Estimated by a model fitted to DFT

We ran ML-estimated HSE on the arsenic-hafnium pair (AsZr–HfZr) in baddeleyite (ZrO2) (remark: shallow levels aren't counted) and found that its transition level below conduction band (-1/-3) is 0.61 eV.
We ran estimated HSE on the bismuth-chromium pair (Bi_Si–Cr_i) in c-Si (remark: shallow levels aren't counted) and found that its transition level below conduction band (+2/+1) is 0.61 eV.
We ran estimated HSE on the arsenic-arsenic pair (AsN–AsN) in wurtzite AlN (remark: shallow levels aren't counted) and found that its transition level below conduction band (+3/+2) is 5.31 eV.
When the potassium-oxygen pair (K_Hf–O_i) in HfO2 (No. 29) is calculated with ML-predicted HSE (remark: shallow levels aren't counted), the transition level below conduction band (+1/0) is 4.91 eV.